Surrogate-model predictions

When La on Hf's site next to interstitial Na in HfZrO4 (space group Pc) (an ordered alloy) is calculated with ML-predicted HSE06 (remark: shallow levels aren't counted), the transition level below conduction band (+2/+1) is 5.08 eV. When the S_O-Sn_Ti pair in rutile TiO2 is calculated with surrogate HSE06 (remark: shallow levels aren't counted), the transition level below conduction band (+4/+2) is 2.09 eV.